Estimated by a model fitted to DFT

estimated r2SCAN+rVV10 gives Pm-3m NbIr3(110) on Fm-3m K2Te(111) (remark: this method failed a lab check: work of separation) a work of separation of 1.4 J/m².
estimated r2SCAN+rVV10 predicts that a film of InSb(110) (F-43m) on Na₃Sb(0001) (P6₃/mmc) has a work of separation of 0.49 J/m².
estimated r2SCAN+rVV10 gives a film of BaNb₄O₆(001) (P4/mmm) on KGa₃(112) (I-4m2) (remark: this method failed a lab check: work of separation) a work of separation of 1.13 J/m².
estimated r2SCAN+rVV10 predicts that a film of IrO₂(100) (P4₂/mnm) on Mo₂N(101) (I4₁/amd) has a work of separation of 5.51 J/m².
estimated r2SCAN+rVV10 predicts that a film of Ti₈C₅(01-15) (R-3m) on LaPd₃(111) (Pm-3m) has a work of separation of 3.27 J/m².
estimated r2SCAN+rVV10 gives a film of Fe₄N(110) (Pm-3m) on BaPdS₂(110) (Cmcm) (remark: this method failed a lab check: work of separation) a work of separation of 1.59 J/m².
estimated r2SCAN+rVV10 predicts that a film of Bi₂Ru₂O₇(111) (Fd-3m) on MgI₂(0001) (P-3m1) (remark: this method failed a lab check: work of separation) has a work of separation of 0.36 J/m².
estimated r2SCAN+rVV10 gives a film of Nb₅Si₃(100) (I4/mcm) on CdCN₂(11-20) (R-3m) (remark: this method failed a lab check: work of separation) a work of separation of 1.92 J/m².
estimated r2SCAN+rVV10 predicts that a film of Hf₃Te₂(001) (I4/mmm) on TaN(10-11) (P-6m2) has a work of separation of 1.67 J/m².
estimated r2SCAN+rVV10 predicts that a film of ZrIr₃(100) (Pm-3m) on Cr₃C₂(001) (Pnma) has a work of separation of 6.21 J/m².
estimated r2SCAN+rVV10 predicts that Pm-3n Nb3Ge(111) on P63/mmc Ru(0001) has a work of separation of 4.48 J/m².
estimated r2SCAN+rVV10 predicts that a film of Al₂O₃(0001) (R-3c) on KMgF₃(110) (Pm-3m) has a work of separation of 1.33 J/m².
estimated r2SCAN+rVV10 predicts that a film of MoO₂(101) (P4₂/mnm) on Hf(0001) (P6₃/mmc) has a work of separation of 4.44 J/m².
estimated r2SCAN+rVV10 gives Fm-3m Au(111) on Immm Li2PdO2(001) (remark: this method failed a lab check: work of separation) a work of separation of 0.68 J/m².
estimated r2SCAN+rVV10 gives a film of CdAs₂O₆(10-10) (P-31m) on KI(110) (Fm-3m) a work of separation of 0.49 J/m².
estimated r2SCAN+rVV10 gives a film of PdCoO₂(01-12) (R-3m) on ZrO₂(111) (Fm-3m) (remark: this method failed a lab check: work of separation) a work of separation of 1.72 J/m².
estimated r2SCAN+rVV10 predicts that a film of Hf(0001) (P6₃/mmc) on LaCuOSe(100) (P4/nmm) (remark: this method failed a lab check: work of separation) has a work of separation of 2.29 J/m².
estimated r2SCAN+rVV10 gives Ba(110) on WSi2(110) (molybdenum disilicide structure) (remark: this method has passed no lab check, and failed one on pairs that react) a work of separation of 1.99 J/m².
estimated r2SCAN+rVV10 gives the CoAl(110)–N-terminated Ti₃AlN(111) interface (remark: this method has passed no lab check, and failed one on pairs that react) a work of separation of 3.22 J/m².
estimated r2SCAN+rVV10 gives P63mc MoN(10-10) on Fm-3m ThN(100) a work of separation of 2.78 J/m².
estimated r2SCAN+rVV10 predicts that a film of TiAlN₂(110) (P4/mmm) [rock salt (100)] on MnAs(10-10) (P6₃/mmc) has a work of separation of 0.89 J/m².
estimated r2SCAN+rVV10 predicts that a film of Hf₂S(0001) (P6₃/mmc) on TlSe(211) (I4/mcm) (remark: this method failed a lab check: work of separation) has a work of separation of 3.76 J/m².
estimated r2SCAN+rVV10 gives a film of HfC(100) (Fm-3m) on Na₄OI₂(001) (I4/mmm) (remark: this method failed a lab check: work of separation) a work of separation of 0.37 J/m².
estimated r2SCAN+rVV10 gives a film of La₂BiO₂(101) (I4/mmm) on NbC(100) (Fm-3m) a work of separation of 1.11 J/m².